Estimated by a model fitted to DFT

At the ML-predicted r2SCAN+rVV10 level, P6/mmm LaGa2(10-12) on Pm-3m NdHg(100) shows a work of separation per unit area of 2.32 J/m^2.

According to ML-predicted r2SCAN+rVV10, a rhombohedral RbSmO2(10-14)/rhombohedral molybdenum disulfide (0001) stack has a work of separation per unit area of 0.58 J/m^2.

At the ML-predicted r2SCAN+rVV10 level, a tetragonal barium tungstate (001)/double perovskite tricalcium tungstate (001) stack shows a work of separation per unit area of 1.36 J/m^2.

At the ML-predicted r2SCAN+rVV10 level, a β-Co(110)/trigonal silica(01-11) stack (remark: this method failed a lab check: work of separation) shows a work of separation per unit area of 1.77 J/m^2.

According to ML-predicted r2SCAN+rVV10, a film of vanadium(110) on B-ended hafnium diboride (0001) (aluminium diboride type) (remark: this method has passed no lab check, and failed one on pairs that react) has an interface separation energy of 6.69 J/m^2.

According to ML-predicted r2SCAN+rVV10, C2/m Sr2Ru3O10(10-1) on I4/mmm Ba2HfS4(001) (remark: this method failed a lab check: work of separation) has a work of separation per unit area of 0.83 J/m^2.

At the ML-predicted r2SCAN+rVV10 level, a rhombohedral B13C2(01-12)/B2 PrHg(100) stack shows a work of separation per unit area of 3.96 J/m^2.

At the ML-predicted r2SCAN+rVV10 level, a β-Co(111)/orthorhombic tin sesquisulfide (001) stack (remark: this method failed a lab check: work of separation) shows a work of separation per unit area of 1.67 J/m^2.

At the ML-predicted r2SCAN+rVV10 level, a face-centered cubic gold(111)/monoclinic HZO(10-2) [ferroelectric hafnia (210)] stack (remark: this method failed a lab check: work of separation) shows a work of separation per unit area of 0.88 J/m^2.

At the ML-predicted r2SCAN+rVV10 level, a matlockite-type calcium hydride bromide (001)/palmierite-type strontium orthovanadate (01-12) stack shows a work of separation per unit area of 0.33 J/m^2.

According to ML-predicted r2SCAN+rVV10, a tetragonal Ta2Ni(110)/rhombohedral RbSmS2(10-14) stack (remark: this method failed a lab check: work of separation) has a work of separation per unit area of 2.07 J/m^2.

At the ML-predicted r2SCAN+rVV10 level, P4/mbm YB4(001) on I-43d Sc4C3(100) (remark: this method failed a lab check: work of separation) shows a work of separation per unit area of 4.25 J/m^2.